Learned estimates of DFT results (not simulated directly).

- Nd1 S2 Tl1 in R$\bar{3}$m, no. 166, nitrogen at the sulfur position, in the growth that favours it most: ML-r2SCAN+rVV10 with HSE06 band edges (remark: further charges may be stable) formation energy for E$_{F}$ in the middle of the band gap 1.84 eV